Machine-learning estimates, not calculations

{"formula": "cubic indium oxide", "case": "lithium–bromine complex (Li_{i}–Br_{O})", "xc": "estimated DFT-HSE06", "binding energy (positive if they attract) (between neutral defects) [eV]": -0.23}
{"formula": "rutile germanium dioxide", "sg": "No. 136", "case": "diffusion of the S_{O}-V_{O} complex, neutral charge state", "xc": "ML-predicted DFT-r2SCAN", "migration barrier [eV]": 4.24}
{"formula": "baddeleyite-type hafnium oxide", "case": "vacancy–indium complex (V_{Hf}–In_{Hf})", "xc": "ML-DFT-HSE06", "binding energy (positive if they attract) (In_Hf(-1) + v_Hf(+1) → In_Hf–v_Hf(0)) [eV]": 0.62}
{"formula": "orthorhombic disilicon dinitride oxide", "sg": "No. 36", "case": "Nb_{i} migration, 3+ charge state", "xc": "surrogate DFT-HSE06", "migration barrier [eV]": 1.09}
{"formula": "rock-salt magnesium oxide", "sg": "No. 225", "case": "diffusion of the Te_{O}-V_{O} complex, 2- charge state", "xc": "ML-DFT-HSE06", "migration barrier [eV]": 5.34}
{"formula": "ordered Hf0.5Zr0.5O2", "sg": "No. 7", "case": "nitrogen–magnesium complex (N_{i}–Mg_{Zr}), ordered alloy", "xc": "ML-estimated DFT-HSE06", "binding energy (positive if they attract) (Mg_Zr(-2) + N_i(+3) → Mg_Zr–N_i(+1)) [eV]": 2.33}
{"formula": "beta-gallium oxide", "case": "selenium–magnesium complex (Se_{O}–Mg_{Ga})", "xc": "estimated DFT-HSE06", "binding energy (positive if they attract) (Mg_Ga(-1) + Se_O(0) → Mg_Ga–Se_O(-1)) [eV]": -0.08}
{"formula": "GaAs", "sg": "F-43m", "case": "vanadium migration by the interstitial mechanism, zinc-blende, charge +1", "xc": "estimated DFT-r2SCAN", "migration barrier [eV]": 0.95}
{"formula": "cubic gallium antimonide", "case": "boron–boron complex (B_{Ga}–B_{Ga})", "xc": "ML-predicted DFT-HSE06", "binding energy (positive if they attract) (B_Ga(0) + B_Ga(0) → B_Ga–B_Ga(0)) [eV]": -0.13}
{"formula": "diamond cubic silicon", "case": "nickel–nitrogen complex (Ni_{i}–N_{i})", "xc": "ML-DFT-HSE06", "binding energy (positive if they attract) (N_i(0) + Ni_i(0) → N_i–Ni_i(0)) [eV]": 0.76}
{"formula": "diamond (carbon)", "case": "antimony–germanium complex (Sb_{C}–Ge_{C})", "xc": "ML-estimated DFT-HSE06", "binding energy (positive if they attract) (Fermi level at the conduction band's bottom) [eV]": -2.87}
{"formula": "zircon-type hafnium silicate", "sg": "No. 141", "case": "Sr_{i} migration, 2+ charge state", "xc": "ML-DFT-HSE06", "migration barrier [eV]": 0.44}
{"formula": "wurtzite gallium nitride", "sg": "No. 186", "case": "hydrogen–iodine complex (H_{i}–I_{N})", "xc": "estimated DFT-HSE06", "remark": "shallow levels aren't counted", "transition level above valence band (+3/+1) [eV]": 1.6}
{"formula": "3C-silicon carbide", "sg": "No. 216", "case": "diffusion of the Mo_{C}-V_{C} complex, neutral charge state", "xc": "ML-estimated DFT-r2SCAN", "migration barrier [eV]": 5.31}
{"formula": "quartz (silica)", "sg": "No. 154", "case": "sodium–copper complex (Na_{i}–Cu_{i})", "xc": "ML-estimated DFT-HSE06", "remark": "shallow levels aren't counted", "transition level below conduction band (+3/+2) [eV]": 6.87}
{"formula": "zinc-blende indium phosphide", "case": "nitrogen–fluorine complex (N_{i}–F_{i})", "xc": "surrogate DFT-HSE06", "binding energy (positive if they attract) (between neutral defects) [eV]": 1.35}
{"formula": "θ-Al2O3", "sg": "C2/m", "case": "As on Al's site next to interstitial K", "xc": "ML-estimated DFT-HSE06", "binding energy (positive if they attract) (As_Al(+1) + K_i(+1) → As_Al–K_i(+2)) [eV]": -0.31}
{"formula": "wurtzite BeO", "sg": "P63mc", "case": "Li on Be's site next to interstitial C", "xc": "ML-predicted DFT-HSE06", "remark": "shallow levels aren't counted", "transition level above valence band (-1/-3) [eV]": 7.01}
{"formula": "cuprous oxide", "sg": "No. 224", "case": "titanium–silicon complex (Ti_{Cu}–Si_{O})", "xc": "estimated DFT-HSE06", "remark": "shallow levels aren't counted", "transition level above valence band (+1/0) [eV]": 1.81}
{"formula": "IGZO", "sg": "No. 10", "case": "tungsten–tungsten complex (W_{In}–W_{In}), ordered alloy", "xc": "ML-DFT-HSE06", "binding energy (positive if they attract) (W_In(+1) + W_In(+2) → W_In–W_In(+3)) [eV]": -0.22}
{"formula": "CuAu-type In0.5Ga0.5As", "case": "germanium–germanium complex (Ge_{In}–Ge_{In}), ordered alloy", "xc": "ML-predicted DFT-HSE06", "binding energy (positive if they attract) (between neutral defects) [eV]": -0.34}
{"formula": "zinc-blende Si0.5Ge0.5", "sg": "No. 216", "case": "beryllium–arsenic complex (Be_{i}–As_{Si}), ordered alloy", "xc": "surrogate DFT-HSE06", "binding energy (positive if they attract) (Fermi level at mid-gap) [eV]": 0.16}
{"formula": "cubic yttrium oxide", "sg": "No. 206", "case": "oxygen–beryllium complex (O_{i}–Be_{Y})", "xc": "ML-DFT-HSE06", "binding energy (positive if they attract) (Be_Y(+1) + O_i(0) → Be_Y–O_i(+1)) [eV]": 1.38}
{"formula": "fcc copper", "sg": "No. 225", "case": "diffusion of the Sc_{Cu}-V_{Cu} complex", "xc": "ML-predicted DFT-r2SCAN", "migration barrier [eV]": 0.81}
{"formula": "calcium fluoride", "sg": "No. 225", "case": "germanium–chlorine complex (Ge_{Ca}–Cl_{F})", "xc": "ML-DFT-HSE06", "binding energy (positive if they attract) (Cl_F(+2) + Ge_Ca(+2) → Cl_F–Ge_Ca(+4)) [eV]": -0.35}
{"formula": "zinc-blende cadmium telluride", "sg": "No. 216", "case": "Mn_{i} migration, 2+ charge state", "xc": "estimated DFT-r2SCAN", "migration barrier [eV]": 0.56}
{"formula": "ZnTe", "sg": "F-43m", "case": "Hf migration by the vacancy mechanism, zinc-blende, on Zn's site, paired with a vacancy of Zn, charge 0", "xc": "ML-estimated DFT-r2SCAN", "migration barrier [eV]": 1.44}
{"formula": "C-type scandium oxide", "case": "hafnium–boron complex (Hf_{Sc}–B_{Sc})", "xc": "ML-DFT-HSE06", "remark": "shallow levels aren't counted", "transition level below conduction band (-2/-3) [eV]": 0.08}
{"formula": "wurtzite AlN", "sg": "P63mc", "case": "As on N's site next to Mg on Al's site", "xc": "ML-predicted DFT-HSE06", "binding energy (positive if they attract) (As_N(+3) + Mg_Al(0) + h⁺ → As_N–Mg_Al(+4)) [eV]": 2.75}
{"formula": "wurtzite zinc oxide", "case": "tin–nitrogen complex (Sn_{Zn}–N_{O})", "xc": "surrogate DFT-HSE06", "binding energy (positive if they attract) (N_O(-1) + Sn_Zn(+2) → N_O–Sn_Zn(+1)) [eV]": 1.81}
{"formula": "LiTaO3", "sg": "R3c", "case": "Ni migration by the interstitial mechanism, rhombohedral, charge +1", "xc": "ML-predicted DFT-HSE06", "migration barrier [eV]": 1.06}
{"formula": "c-boron arsenide", "case": "tantalum–silicon complex (Ta_{B}–Si_{As})", "xc": "estimated DFT-HSE06", "binding energy (positive if they attract) (Fermi level at the conduction band's bottom) [eV]": 0.16}